Estimates, from a fitted model

ML-estimated highest phonon frequency [cm⁻¹]
Rb2SeI6 187
Pt3(PbSe)2 207
Ba6Al4Ge6B2O27 1057
Ti3Re6Sn12P20 398
Sr11Hf2Ga3P3O15 665
K6Ge5Se11 295
calcium yttrium oxide Ca4Y6O13 650
cesium magnesium phosphide Cs4MgP2 398
mercury cadmium telluride Hg0.81Cd0.19Te 152
vanadium fluoride V3F8 630
BaAgC2 1801
Sr2MnSi0.4Ge1.6O7 934
CuK(SO4)2 1262
copper iron manganese oxide CuFe2MnO6 676
AgFe(GeO3)2 874
DyPPb3SeO9 985
PdClO2 839
Hg3Si2Te6 435
Te0.92Se0.08 163
La2Te3O12 (C2/c, no. 15) 824
RbNaPdC2 1857
Ni3As2S8 456
rubidium silver cesium carbide RbAg0.5Cs0.5C2 1891
Na2Ni3V2O8(OH)2 1607